# Estimates from a network trained on simulations for materials that may not exist (not calculations)

formula; functional; electron barrier [eV]
Re (0001)/NaF (001); ML-r2SCAN+rVV10 with HSE06 band edges; 4.17
AgMg (110)/β-gallia-structured Ga₂O₃ (010); ML-r2SCAN+rVV10 with HSE06 band edges; 0.70
Nb (110)/LaGaO₃ (010); ML-r2SCAN+rVV10 with HSE06 band edges; 1.98
Ni(111) on YAlO3(100) (orthorhombic perovskite structure); ML-r2SCAN+rVV10 with HSE06 band edges; 3.39
CuPd (110)/Si-terminated La₂SiO₅ (010); ML-r2SCAN+rVV10 with HSE06 band edges; 2.69
Os (0001)/LaOBr (001); ML-r2SCAN+rVV10 with HSE06 band edges; 1.73
Ir (111)/AlF₃ (011̄2); ML-r2SCAN+rVV10 with HSE06 band edges; 2.41
Al₃Sc (111)/Bi₂O₃ (010); ML-r2SCAN+rVV10 with HSE06 band edges; 0.92
CuZn(110) on SiO2(101) (α-cristobalite structure); ML-r2SCAN+rVV10 with HSE06 band edges; 3.99
Zr (0001)/zinc blende-structured SiC (110); ML-r2SCAN+rVV10 with HSE06 band edges; 0.59
Co(0001) on Ta2O5(110) (B-type pentoxide structure); ML-r2SCAN+rVV10 with HSE06 band edges; 1.75
Re(0001) on Zr-ended SrZrO3(010) (orthorhombic perovskite structure); ML-r2SCAN+rVV10 with HSE06 band edges; 1.91
Cu3Au(111) on HfO2(100) (polar orthorhombic hafnia structure); ML-r2SCAN+rVV10 with HSE06 band edges; 1.94
Ag(001) on NaTaO3(120) (orthorhombic perovskite structure); ML-r2SCAN+rVV10 with HSE06 band edges; 0.04
V(110) on BaO-ended BaTiO3(001) (cubic perovskite structure); ML-r2SCAN+rVV10 with HSE06 band edges; -0.06
Ta (110)/MgTiO₃ (101̄4); ML-r2SCAN+rVV10 with HSE06 band edges; 0.83